Surrogate-model predictions

ThTe(111) deposited on Co2AlSi2(01-11); surrogate r2SCAN+rVV10; W_sep 2.29 J/m²
Ni3P(110) deposited on TaSb2(20-1); surrogate r2SCAN+rVV10; W_sep 1.78 J/m²
Mo(110) on Li2O(111) (antifluorite structure); surrogate r2SCAN+rVV10 (remark: this method failed a lab check: a work of adhesion's change between two substrates); W_sep 0.81 J/m²
WSi-terminated W5Si3(110) covered by Li(110); surrogate r2SCAN+rVV10 (remark: this method has passed no lab check, and failed one on pairs that react); W_sep 2.36 J/m²
AlInP2(112) [zincblende (110)] deposited on AlGaN2(100) [wurtzite (11-20)]; surrogate r2SCAN+rVV10; W_sep 1.41 J/m²
Pnma Ni2Ge(101) on Fddd TiGe2(010); surrogate r2SCAN+rVV10; W_sep 2.78 J/m²
Fm-3m ScSe(100) on Pm-3m TbMg(100); surrogate r2SCAN+rVV10; W_sep 2.01 J/m²
Pnnm OsP2(101) on Fm-3m GeTe(100); surrogate r2SCAN+rVV10; W_sep 1.69 J/m²
LaZn5(11-21) deposited on ZrRh3(111); surrogate r2SCAN+rVV10; W_sep 3.52 J/m²
GeF2(100) deposited on RbSmSe2(10-14); surrogate r2SCAN+rVV10; W_sep 0.51 J/m²
TiRe(111) deposited on ZrB12(111); surrogate r2SCAN+rVV10; W_sep 5.61 J/m²
Cmcm YGe3(010) on I4/mmm Y2BiO2(103); surrogate r2SCAN+rVV10; W_sep 1.66 J/m²
hexagonal C(0001) deposited on La2O2S(01-11); surrogate r2SCAN+rVV10 (remark: this method failed a lab check: work of separation); W_sep 0.3 J/m²
Sr2NBr(10-11) deposited on RbYS2(10-11); surrogate r2SCAN+rVV10; W_sep 0.75 J/m²
SrTiO3(110) deposited on LiCl(100); surrogate r2SCAN+rVV10; W_sep 0.64 J/m²
Cu(100) deposited on LaMg(100); surrogate r2SCAN+rVV10; W_sep 2.3 J/m²
Bi(01-12) deposited on NiSi(011); surrogate r2SCAN+rVV10; W_sep 1.33 J/m²
P63/mmc RhTe(10-10) on Cmcm CaTi2O4(021); surrogate r2SCAN+rVV10; W_sep 2.04 J/m²
NbSi2(10-10) deposited on Al(110); surrogate r2SCAN+rVV10; W_sep 3.39 J/m²
TaNi2(001) deposited on Ni3N(0001); surrogate r2SCAN+rVV10; W_sep 4.6 J/m²
ScTe(10-10) deposited on BaCu2S2(101); surrogate r2SCAN+rVV10 (remark: this method failed a lab check: work of separation); W_sep 1.09 J/m²
TbHg(111) deposited on B6P(01-12); surrogate r2SCAN+rVV10 (remark: this method failed a lab check: work of separation); W_sep 3.02 J/m²
TaNi2(112) deposited on Pt(111); surrogate r2SCAN+rVV10; W_sep 5.5 J/m²
YGe(010) deposited on TbZn(100); surrogate r2SCAN+rVV10; W_sep 2.43 J/m²